a-Ta<sub>0.4</sub>Sr<sub>0.36</sub>Ti<sub>0.24</sub>O<sub>1.84</sub> | ML-r²SCAN+rVV10 (remark: a learned potential made the glass) | E: 76 GPa
Co<sub>0.44</sub>Sn<sub>0.29</sub>B<sub>0.27</sub> metallic glass | ML-r2SCAN (remark: a learned potential made the glass; the modulus is about 15% above a fully relaxed glass's) | E: 100 GPa